These calculated values have been blurred a little, so none is exact

* monoclinic HfO2, Pd_int^0: approximate HSE06 migration barrier (within the (1 0 0) plane) 2.53 eV